These calculated values have been blurred a little, so none is exact

[approximate HSE06] monoclinic HfO2 (P21/c), first-neighbour pair formed by the Ti-on-Hf substitution and interstitial H: binding energy (positive if they attract) (between neutral defects) = 2.43 eV